Compound	Space group	System	Theory	Remark	Ionization potential [eV]
C₇H₁₃N₃(112) surface	P1̄, No. 2	from the bulk band edges	ML-HSE06	-	6.0
BaTb₂O₄(100) surface	Pnma, No. 62	from the bulk band edges	ML-r2SCAN+rVV10	4f levels left out	3.4
Na₃Cd₂AgSn₂S₈(12̄1) surface	P1̄, No. 2	from the bulk band edges	ML-HSE06	-	6.0
ordered GeTe₀.₈Se₀.₂(001) surface	I4/mmm, No. 139	from the bulk band edges	ML-HSE06	-	4.2
Bi₂(SO₄)₃(011̄2) surface	R3̄c, No. 167	from the bulk band edges	ML-r²SCAN	-	8.2
RbAlVF₆(010) surface	Imma, No. 74	from the bulk band edges	ML-r2SCAN+rVV10	-	3.3
ScSbO4	P2/c	(011) surface, from the bulk band edges	ML-HSE06	-	8.0
AlPSe₄(110) surface	I222, No. 23	from the bulk band edges	ML-r2SCAN+rVV10	-	5.9